Estimated by a model fitted to DFT

compound, symmetry, system, method, remark, result
ordered zinc-blende In0.5Ga0.5As, -, "diffusion of interstitial Nb, charge state +1", ML-predicted r2SCAN, -, migration barrier 0.9 eV
α-alumina, R-3c, O_i-Be_Al, ML-HSE06, shallow levels aren't counted, (0/+) thermodynamic transition level above the valence band edge 1.16 eV
IGZO, P2/m, "P_Zn-K_Ga, ordered alloy", ML-HSE06, -, "Eb (K_Ga^2- + P_Zn^3+ ⇌ (K_Ga–P_Zn)^+, > 0 is attractive) 2.3 eV"
diamond-cubic germanium, -, complex of the vanadium interstitial and substitutional Ru, ML-estimated HSE06, -, "Eb (Fermi level at the valence band maximum, > 0 is attractive) -0.12 eV"
wurtzite gallium nitride, -, "diffusion of interstitial Ge, charge state 0", ML-predicted r2SCAN, -, migration barrier 1.12 eV
rutile titanium dioxide, P42/mnm, C_i-Ta_Ti, estimated HSE06, -, "Eb (neutral defects, > 0 is attractive) 0.47 eV"
alpha-quartz SiO2, P3221, interstitial F next to interstitial O, ML-predicted HSE06, shallow levels aren't counted, (−/0) thermodynamic transition level above the valence band edge 3.04 eV
diamond cubic Si, Fd-3m, interstitial Ni next to interstitial Si, ML-predicted HSE06, shallow levels aren't counted, (0/2+) thermodynamic transition level below the conduction band edge 0.65 eV
2H-WS2, P63/mmc, Ga on S's site next to O on S's site, ML-HSE06, -, "Eb (Fermi level at the conduction band minimum, > 0 is attractive) 0.2 eV"
alpha-tin monoxide, P4/nmm, Be_i-F_O, ML-estimated HSE06, -, "Eb (neutral defects, > 0 is attractive) -0.27 eV"
zinc-blende gallium antimonide, -, H_i-Cl_Sb, ML-predicted HSE06, -, "Eb (neutral defects, > 0 is attractive) 1.47 eV"
monoclinic hafnium oxide, P21/c, H_i-Cr_i, surrogate HSE06, shallow levels aren't counted, (3+/4+) thermodynamic transition level above the valence band edge 1.88 eV
3C-SiC, F-43m, La on C's site next to Sn on C's site, surrogate HSE06, shallow levels aren't counted, (+/2+) thermodynamic transition level above the valence band edge 0.73 eV
C-type yttrium oxide, -, H_i-K_Y, surrogate HSE06, -, "Eb (neutral defects, > 0 is attractive) 4.64 eV"
wurtzite AlN, P63mc, Be on Al's site next to Se on N's site, ML-HSE06, -, "Eb (neutral defects, > 0 is attractive) 5.82 eV"
monoclinic zirconia, -, Ta_Zr-Al_Zr, surrogate HSE06, -, "Eb (neutral defects, > 0 is attractive) 4 eV"
cubic indium oxide, -, Mo_In-Ca_In, ML-HSE06, shallow levels aren't counted, (+/2+) thermodynamic transition level above the valence band edge 2.02 eV
alpha-quartz germanium dioxide, P3121, Te_O-B_Ge, estimated HSE06, shallow levels aren't counted, (2+/3+) thermodynamic transition level above the valence band edge 1.06 eV
orthorhombic yttrium fluoride, -, "diffusion of interstitial S, charge state -2", estimated r2SCAN, -, migration barrier 1.12 eV
cubic scandium oxide, -, H_i-Cl_i, ML-HSE06, shallow levels aren't counted, (2+/3+) thermodynamic transition level above the valence band edge 0.12 eV
C, Fd-3m, "As migration by the interstitial mechanism, diamond-cubic, charge 0", surrogate HSE06, -, migration barrier 3.78 eV
fcc nickel, -, Te–vacancy pair moving on the Ni sublattice, ML-predicted r2SCAN, -, migration barrier 1.36 eV
TiSi2, Fddd, "Sb migration by the vacancy mechanism, C54, on Ti's site, paired with a vacancy of Ti", ML-predicted r2SCAN, -, migration barrier 3.99 eV
hafnon (hafnium silicate), -, V_Hf-Zn_Hf, ML-HSE06, -, "Eb (Zn_Hf^0 + V_Hf^+ ⇌ (Zn_Hf–V_Hf)^+, > 0 is attractive) 0.97 eV"
HfZrO4, Pc, "interstitial Cr next to interstitial N, an ordered alloy", ML-predicted HSE06, -, "Eb (Fermi level at the conduction band minimum, > 0 is attractive) 0.3 eV"
cuprous oxide, Pn-3m, V_O-W_Cu, ML-predicted HSE06, -, "Eb (W_Cu^- + V_O^0 ⇌ (W_Cu–V_O)^-, > 0 is attractive) 0.28 eV"
WSe2, P63/mmc, "Ni migration by the interstitial mechanism, bulk 2H, charge +2", ML-estimated r2SCAN, -, migration barrier 1.06 eV
beta-Si3N4, P63/m, Ge on Si's site next to Zr on Si's site, estimated HSE06, -, "Eb (Ge_Si^2- + Zr_Si^0 ⇌ (Ge_Si–Zr_Si)^2-, > 0 is attractive) 0.65 eV"
wurtzite ZnO, P63mc, Ga on Zn's site next to Y on Zn's site, estimated HSE06, -, "Eb (Ga_Zn^+ + Y_Zn^+ ⇌ (Ga_Zn–Y_Zn)^2+, > 0 is attractive) -0.43 eV"
β-gallium oxide, -, "diffusion of interstitial W, charge state +3", surrogate HSE06, -, migration barrier 1.57 eV
B1 magnesium oxide, -, B_Mg-As_O, ML-estimated HSE06, shallow levels aren't counted, (2−/0) thermodynamic transition level above the valence band edge 6.27 eV
cubic boron arsenide, F-43m, As_i-Li_B, ML-predicted HSE06, shallow levels aren't counted, (0/+) thermodynamic transition level above the valence band edge 0.39 eV